A fitted model's guesses for real and hypothetical materials.

formula, symmetry, functional, predicted band-gap energy [eV]
Mg5Al10Se8S12, I4/mmm, ML-DD-RSH-CAM, 3.04